The numbers that follow are not calculations or measurements: all are machine-learned estimates of what the specified method would give. Some random noise has been added.

For a Ge–Sc defect pair (Ge_In–Sc_i) in indium monophosphide, the surrogate DFT-HSE06 binding energy (neutral defects, isolated defects minus complex) is about 0.1 eV.
As for interstitial Pt next to interstitial Ta in HfSiO4 (I41/amd), the binding energy (energy cost of separating the pair) for neutral defects with surrogate DFT-HSE06 comes out at 3.1 eV.
The value we adopt for the surrogate DFT-r2SCAN segregation energy (final minus initial energy as the dopant leaves the semiconductor interior for the best interface site) of a single S atom replacing Ge at the interface of CoSi (FeSi type) on Ge(111) (remark: an idealized interface) is -1.8 eV.
The table lists the surrogate r2SCAN+rVV10 relaxed separation work for a layer of Ni(001) on a substrate of rock salt-type VC(001) with 7.8e14 atoms/cm² of F sandwiched between them (remark: this method has passed no lab check, and failed one on pairs that react) as 1.36 J/m^2.
Density functional theory with surrogate DFT-HSE06 puts the trapping energy (energy released when the neutral cluster binds one more neutral interstitial) for the complex formed when the Ru_i defect joins a vacancy with three P on neighbouring lattice sites in diamond-cubic Ge (Fd-3m) at 3.82 eV.
The surrogate DFT-r2SCAN segregation energy per dopant atom for an extra Co atom between lattice sites at the junction of Zr5Ge3 (Mn5Si3 type) and SiGe(110) (remark: an idealized interface) is -1.7 eV.
For a vacancy of Ti next to W on Ti's site in rutile TiO2 (P42/mnm), the surrogate DFT-HSE06 binding energy (positive if they attract) (between neutral defects) is 2.5 eV.
Using surrogate DFT-HSE06, we find that the association energy for neutral defects (isolated defects minus complex) for the cadmium–tantalum complex (Cd$_\text{Si}$–Ta$_\text{i}$) in zinc blende Si$_{0.5}$Ge$_{0.5}$ (an ordered alloy) is about 1.70 eV.
Modelling a pair made of platinum in an interstitial position and a magnesium-on-silicon substitution (Pt_i–Mg_Si) in 4H-SiC with surrogate DFT-HSE06, one finds that the binding energy (positive if they attract) (between neutral defects) is 4.0 eV.
According to surrogate DFT-r2SCAN, the impurity-modified work of separation for Cu(001) on CrB-type TaB(111) with C at 0.81 monolayer coverage between them (remark: not checked against measurements) equals about 1.66 J/m^2.
When the Ag_{Si}-Al_{Si} complex in diamond cubic Si (Fd-3m) is treated with surrogate DFT-HSE06, the pair binding energy (isolated defects minus complex) for neutral defects is about 0.3 eV.
For reference, the surrogate DFT-HSE06 complex binding energy (positive = bound) for neutral defects for interstitial Cr next to interstitial W in diamond cubic Si (Fd-3m) is 0.7 eV.
Result for Fe(110) on BaO-terminated cubic perovskite-type BaTiO3(001) with P at 12.6 atoms per nm² where the two meet (remark: not checked against measurements), surrogate DFT-r2SCAN level, relaxed separation work (lower of the values for leaving the impurity on the film or on the substrate): 0.7 J/m^2.
Property: best-site segregation energy (interface minus semiconductor interior); system: the Zn-on-Si substitution at the interface of Si(110) with an overlayer of Ir2Si (remark: an idealized interface); surrogate DFT-r2SCAN value: -1.8 eV.
Result for W_i–Cu_Si in sinoite (Si2N2O), surrogate DFT-HSE06 level, binding energy (positive if they attract) (between neutral defects): 6.3 eV.
In the surrogate DFT-HSE06 description of Al on Ge's site next to Ga on Ge's site in diamond-cubic Ge (Fd-3m), the complex binding energy (neutral defects, isolated defects minus complex) is about 0.1 eV.
Going by surrogate DFT-HSE06, the binding energy (positive if they attract) (between neutral defects) for In on Ga's site next to Ti on Ga's site in wurtzite GaN (P63mc) should be 0.90 eV.
In the case of Ru on Si's site next to interstitial Ni in zinc-blende SiGe (F-43m, an ordered alloy), the binding energy (positive means attraction) for neutral defects from surrogate DFT-HSE06 is 1.1 eV.
